Neural-network predictions for real and hypothetical materials

ML-r2SCAN shifted to the HSE06 gap predicts that LiCuGa2S4 (space group P212121) has a refractive index at 589 nm of 2.5.

ML-r2SCAN+rVV10 shifted to the HSE06 gap gives Cs14InCuTe23 (space group P-1) a refractive index at 589 nm of 2.9.

ML-r2SCAN shifted to the HSE06 gap predicts that LiGeS2 (space group P-1) has a refractive index at 589 nm of 2.5.

ML-r2SCAN+rVV10 shifted to the HSE06 gap predicts that LiGd2CuSe4 (space group Cmcm) has a refractive index at 589 nm of 2.9.

ML-r2SCAN shifted to the HSE06 gap predicts that EuCO3 (space group Pnma) has a refractive index at 589 nm of 1.9.

ML-r2SCAN+rVV10 shifted to the HSE06 gap gives RbAlCl4 (space group Pnna) a refractive index at 589 nm of 1.6.

ML-r2SCAN shifted to the HSE06 gap predicts that Li4UO5 (space group C2) has a refractive index at 589 nm of 2.0.

ML-r2SCAN+rVV10 shifted to the HSE06 gap gives C8H8CuF6As4Sb (space group P-1) a refractive index at 589 nm of 2.1.